# Properties predicted by machine learning for possibly hypothetical materials

ML-r²SCAN run on tetragonal Mn1 Zn2 in I4/mmm, No. 139, (001) facet finished: work function φ = 3.9 eV
ML-r²SCAN run on tetragonal Ba1 Sc1 Sn1 in P4/nmm, No. 129, (001) facet finished: work function φ = 1.9 eV
ML-r2SCAN+rVV10 run on monoclinic Te3 V2 in C2/m, No. 12, (101) facet finished: work function φ = 5.0 eV
ML-r2SCAN+rVV10 run on rhombohedral Bi3 Sn1 in R3̄m, No. 166, (011̄8) facet finished: work function φ = 4.1 eV
ML-r²SCAN run on Y5Mg4Pd in P4/mmm, (101) surface finished: work function φ = 3.2 eV
ML-r²SCAN run on Ca5O2Bi5 in C2/m, (101) surface finished: work function φ = 3.7 eV
ML-r²SCAN run on CsRb2Sr3Bi6 in Cm, (20-1) surface finished: work function φ = 2.4 eV
ML-RPBE run on CaAg2Sn2 in C2/m, (001) surface finished: work function φ = 4.0 eV